Machine-learning estimates, not calculations

Formula; Functional; Remark; Work of separation W_sep [J m⁻²]
Nb3Se4(10-10) [P6_3/m] on top of Ba3MgNb2O9(11-20) [P-3m1]; ML-predicted r2SCAN+rVV10; this method failed a lab check: work of separation; 1.46
P63/mmc Be(10-11) on Pnma Ca2Ge(001); ML-predicted r2SCAN+rVV10; this method failed a lab check: work of separation; 1.59
PtSn2(111) [Fm-3m] on top of HfMo2(111) [Fd-3m]; ML-predicted r2SCAN+rVV10; -; 3.3
NdCd(110) [Pm-3m] on top of PbTe(110) [Fm-3m]; ML-predicted r2SCAN+rVV10; this method failed a lab check: work of separation; 1.24
NaLuS2(0001) [R-3m] on top of CaF2(111) [Fm-3m]; ML-predicted r2SCAN+rVV10; -; 0.38
Ta2C(10-10) [P-3m1] on top of BiOI(001) [P4/nmm]; ML-predicted r2SCAN+rVV10; this method failed a lab check: work of separation; 1.2
Rb2Se(111) [Fm-3m] on top of GaPO4(10-12) [P3_121]; ML-predicted r2SCAN+rVV10; -; 0.67
TaP(001) [I4_1md] on top of TmAu(100) [Pm-3m]; ML-predicted r2SCAN+rVV10; -; 3.76
R-3 MnTiO3(01-12) on Fm-3m Rb2Se(110); ML-predicted r2SCAN+rVV10; -; 0.6
NiTiO3(0001) [R-3] on top of ScNiBi(110) [F-43m]; ML-predicted r2SCAN+rVV10; -; 1.71
F-43m ScNiSb(110) on R-3m B6P(10-11); ML-predicted r2SCAN+rVV10; -; 2.73
AuSn(10-10) [P6_3/mmc] on top of Ru(10-10) [P6_3/mmc]; ML-predicted r2SCAN+rVV10; -; 3.06
W(110) [Im-3m] on top of CrB(021) [Cmcm]; ML-predicted r2SCAN+rVV10; -; 6.19
Ba2BiSbO6(01-12) [R-3] on top of ZnGa2Te4(100) [I-4]; ML-predicted r2SCAN+rVV10; -; 0.4
Ti3AlN(100) [Pm-3m] on top of WC(10-11) [P-6m2]; ML-predicted r2SCAN+rVV10; -; 4.08
ZrPtGe(001) [Pnma] on top of ZnF2(110) [P4_2/mnm]; ML-predicted r2SCAN+rVV10; this method failed a lab check: work of separation; 1.37
P6222 NbGe2(0001) on R-3m Bi2GeTe4(0001); ML-predicted r2SCAN+rVV10; this method failed a lab check: work of separation; 0.96
La2BiO2(101) [I4/mmm] on top of Hf3Si2(111) [P4/mbm]; ML-predicted r2SCAN+rVV10; -; 2.12
Pm-3m PdCu3(100) on Pm-3n Nb3Sn(110); ML-predicted r2SCAN+rVV10; -; 3.98
Pm-3m TbHg(100) on Pmmn Cu3Ge(001); ML-predicted r2SCAN+rVV10; -; 2.71
Ti5Si3(0001) [P6_3/mcm] on top of SrTiN2(001) [P4/nmm]; ML-predicted r2SCAN+rVV10; this method failed a lab check: work of separation; 1.79
Sb2Se3(100) [Pnma] on top of PbI2(0001) [P6_3mc]; ML-predicted r2SCAN+rVV10; -; 0.16
YB2(10-11) [P6/mmm] on top of ScPd3(111) [Pm-3m]; ML-predicted r2SCAN+rVV10; -; 3.06
WN(10-10) [P-6m2] on top of RuO2(101) [P4_2/mnm]; ML-predicted r2SCAN+rVV10; -; 2.08
Zn(0001) [P6_3/mmc] on top of W(110) [Pm-3n]; ML-predicted r2SCAN+rVV10; -; 3.59
HfW2(111) [Fd-3m] on top of BN(110) [F-43m]; ML-predicted r2SCAN+rVV10; this method failed a lab check: work of separation; 3.09
LaCd(110) [Pm-3m] on top of Ir2P(110) [Fm-3m]; ML-predicted r2SCAN+rVV10; -; 3.73
P-31m Li2ZrF6(10-10) on Pnma Ca2Si(100); ML-predicted r2SCAN+rVV10; -; 0.63
Ta(110) [Im-3m] on top of Ir(100) [Fm-3m]; ML-predicted r2SCAN+rVV10; -; 6.69
Pb(110) [Fm-3m] on top of Ti3AlN(110) [Pm-3m]; ML-predicted r2SCAN+rVV10; -; 2.62
Fe4N(100) [Pm-3m] on top of Pt(110) [Fm-3m]; ML-predicted r2SCAN+rVV10; -; 5.9
NbGe2(10-10) [P6_222] on top of Mg2Sn(110) [Fm-3m]; ML-predicted r2SCAN+rVV10; this method failed a lab check: work of separation; 1.74